crystal; symmetry; case; functional; remark; result
LiSrCuGeSe4; I-4, no. 82; -; ML-HSE06; -; estimated energy band gap 1.77 eV
KBa2RaHf3TaO12; P1, no. 1; temperature: 300; ML-r2SCAN; -; Tr(κL)/3 of the isotopically pure material at 300 K (BTE, r2SCAN functional) 2.44 W m⁻¹ K⁻¹
C10H12O14B2; P-1, no. 2; -; ML-r2SCAN and r2SCAN+rVV10; -; εs 4.44
Ru (0001) coating on PdSi (011); -; -; ML-r2SCAN+rVV10; this method failed a lab check; work of separation 3.82 J m⁻²
BiGa2Al(LaO3)4; C2, no. 5; -; ML-r2SCAN; -; εs 38.2
InP/AlAs on GaAs(110); -; -; ML-HSE06 with spin–orbit coupling; this method failed a lab check; conduction band discontinuity ΔEc (positive if higher in AlAs) 0.26 eV
Er5Si3/Si (111) stack, with interfacial Sb; -; -; ML-r2SCAN with HSE06 band edges; "this method failed a lab check; 4f levels left out"; Schottky barrier Φn 0.29 eV
AlP2O6F; C2/c, no. 15; -; ML-HSE06; -; estimated energy band gap 7.93 eV
Ti (0001) [P63/mmc]/Cu2ZnSiS4 (010) [Pmn21] interface; -; -; ML-r2SCAN+rVV10; this method failed a lab check; work of separation 2.57 J m⁻²
KVP2S7; C2, no. 5; (001)-oriented surface, from the bulk band edges; ML-r2SCAN; -; IP 4.84 eV
Nd14Ta2Te48N3; Im-3m, no. 229; -; ML-r2SCAN; -; shear modulus G 18.4 GPa
Sm2GeB2O8; Pbcn, no. 60; -; ML-HSE06; -; ε_inf 3.36